Calculated results with some random noise added

Crystal & Symmetry & Case & Theory & E(-1/-3) − E_VBM [eV] \\
\hline
monoclinic HfO2 & P21/c & interstitial H atom directly beside the Hf vacancy & approximate HSE06 & 1.44 \\